Machine-learning estimates, not calculations

According to estimated r²SCAN+rVV10, the CoPt(100) (P4/mmm)/BaNb₇O₉(001) (P4/mmm) interface has a W_sep of 1.8 J/m^2.

According to estimated r²SCAN+rVV10, the BaMoO₃(111) (Pm3̄m)/ScPd₃(111) (Pm3̄m) interface has a W_sep of 3.4 J/m^2.

According to estimated r²SCAN+rVV10, Zr(0001) on top of tetragonal zirconia-type ZrO₂(101) (remark: this method failed a lab check: a work of adhesion's change between two substrates) has a W_sep of 2.2 J/m^2.

According to estimated r²SCAN+rVV10, Pnma CaSnO3(001) on Pmc21 InGaN2(100) [wurtzite (11-20)] has a W_sep of 2.1 J/m^2.

According to estimated r²SCAN+rVV10, the LaNi₂(111) (Fd3̄m)/Pd₁₃Te₃(111) (Fd3̄m) interface has a W_sep of 3.4 J/m^2.

According to estimated r²SCAN+rVV10, Pnma BaCeO3(001) on Fm-3m Mg2Si(110) has a W_sep of 1.8 J/m^2.

According to estimated r²SCAN+rVV10, Pm-3m MgAg(100) on R-3 SbI3(10-11) (remark: this method failed a lab check: work of separation) has a W_sep of 1.4 J/m^2.

At the estimated r²SCAN+rVV10 level, the TaNi₂(110) (I4/mmm)/RbErS₂(101̄4) (R3̄m) interface (remark: this method failed a lab check: work of separation) shows a W_sep of 1.5 J/m^2.

According to estimated r²SCAN+rVV10, P6/mmm NbAu2(11-20) on Cmcm CrB(111) has a W_sep of 3.9 J/m^2.

At the estimated r²SCAN+rVV10 level, Pm-3n Mo3Ga(110) on R-3 BaSnF6(01-12) (remark: this method failed a lab check: work of separation) shows a W_sep of 2 J/m^2.

At the estimated r²SCAN+rVV10 level, the SrMg₂Sb₂(101̄1) (P3̄m1)/SnO₂(101) (P4₂/mnm) interface shows a W_sep of 1.4 J/m^2.

According to estimated r²SCAN+rVV10, Fm-3m CoSi2(110) on Pnma GdAlO3(100) (remark: this method failed a lab check: work of separation) has a W_sep of 1.7 J/m^2.

At the estimated r²SCAN+rVV10 level, P21/c LaTaO4(001) on Fd-3m La2Zr2O7(110) shows a W_sep of 1.4 J/m^2.

At the estimated r²SCAN+rVV10 level, the Ni(111) (Fm3̄m)/MoO₂(010) (P2₁/c) interface shows a W_sep of 1.8 J/m^2.

According to estimated r²SCAN+rVV10, the VNi₃(101) (I4/mmm)/HfSi(110) (Pnma) interface has a W_sep of 4.5 J/m^2.

According to estimated r²SCAN+rVV10, the Pt₂Si₃(0001) (P6₃/mmc)/Pt₂Ge₃(100) (Pnma) interface has a W_sep of 2.7 J/m^2.